Estimated by a model fitted to DFT

Within ML-predicted r²SCAN+rVV10, Na(110)/Ti-terminated TiB2(0001) (aluminium diboride structure) (remark: this method has passed no lab check, and failed one on pairs that react) is found to have an interfacial work of separation of 1.61 J m-2.
TiPtGe(110) deposited on Sc2Te3(001) was studied in ML-predicted r²SCAN+rVV10, where its interfacial work of separation equals 1.87 J m-2.
Within ML-predicted r²SCAN+rVV10, IrGe4(10-11) deposited on Ho(0001) is found to have an interfacial work of separation of 3.2 J m-2.
Pm-3m RuAl(110) on P63/mmc Ru2B3(10-10) was studied in ML-predicted r²SCAN+rVV10, where its interfacial work of separation equals 5.03 J m-2.
Within ML-predicted r²SCAN+rVV10, Cu2SnTe3(010) deposited on WSi2(001) is found to have an interfacial work of separation of 1.09 J m-2.
Bi(0001) deposited on RuO2(100) was studied in ML-predicted r²SCAN+rVV10, where its interfacial work of separation equals 0.63 J m-2.
Within ML-predicted r²SCAN+rVV10, BiCuS2(001) deposited on TaON(111) is found to have an interfacial work of separation of 0.77 J m-2.
Pm-3m CsBr(110) on P4/nmm BaZrN2(001) was studied in ML-predicted r²SCAN+rVV10, where its interfacial work of separation equals 0.46 J m-2.
Ccce AuSn4(010) on Pnma BiF3(010) was studied in ML-predicted r²SCAN+rVV10 (remark: this method failed a lab check: work of separation), where its interfacial work of separation equals 0.3 J m-2.
monoclinic MoO2(10-1) deposited on BiGaO3(010) was studied in ML-predicted r²SCAN+rVV10 (remark: this method failed a lab check: work of separation), where its interfacial work of separation equals 0.59 J m-2.
Within ML-predicted r²SCAN+rVV10, HfGe2(001) deposited on Si(100) (remark: this method failed a lab check: work of separation) is found to have an interfacial work of separation of 2.52 J m-2.
Within ML-predicted r²SCAN+rVV10, Pm-3n Nb3Pt(100) on I-4 ZnAl2Te4(100) (remark: this method failed a lab check: work of separation) is found to have an interfacial work of separation of 2.08 J m-2.
Within ML-predicted r²SCAN+rVV10, Tm(10-10) deposited on MgS(100) (remark: this method failed a lab check: work of separation) is found to have an interfacial work of separation of 1.26 J m-2.
P6/mmm VB2(10-11) on P4/mmm NbIr(101) was studied in ML-predicted r²SCAN+rVV10, where its interfacial work of separation equals 4.25 J m-2.
Within ML-predicted r²SCAN+rVV10, P63/mmc Be(10-10) on Fm-3m Pt(111) is found to have an interfacial work of separation of 4.82 J m-2.
Fm-3m NdSb(100) on R32 Ni3Se2(10-11) was studied in ML-predicted r²SCAN+rVV10, where its interfacial work of separation equals 1.16 J m-2.